{"compound": "tetragonal Ti-W-Ni compound Ti2WNi", "space_group": "No. 123", "method": "ML-DFT (r2SCAN)", "bulk elastic modulus [GPa]": 181}
{"compound": "orthorhombic hafnium scandium tantalum carbide (Hf2ScTa3C5)", "space_group": "No. 21", "method": "ML-DFT (r2SCAN)", "bulk elastic modulus [GPa]": 242}
{"compound": "tetragonal K-Li-La-Bi compound K2LiLaBi2", "space_group": "No. 123", "method": "ML-r2SCAN+rVV10", "bulk elastic modulus [GPa]": 23.6}
{"compound": "orthorhombic Ag5PSe6", "space_group": "No. 41", "method": "ML-DFT (r2SCAN)", "bulk elastic modulus [GPa]": 39.7}
{"compound": "Hf3Sb2CuGaAl2", "space_group": "Amm2", "method": "ML-DFT (r2SCAN)", "bulk elastic modulus [GPa]": 114}
{"compound": "rhombohedral zirconium titanium selenide (ZrTi3Se6)", "space_group": "No. 148", "method": "ML-DFT (r2SCAN)", "bulk elastic modulus [GPa]": 63}
{"compound": "orthorhombic CdAu2GeS4", "space_group": "No. 33", "method": "ML-DFT (r2SCAN)", "bulk elastic modulus [GPa]": 23.9}
{"compound": "monoclinic CsNaGeSn5As6", "space_group": "No. 11", "method": "ML-DFT (r2SCAN)", "bulk elastic modulus [GPa]": 22.5}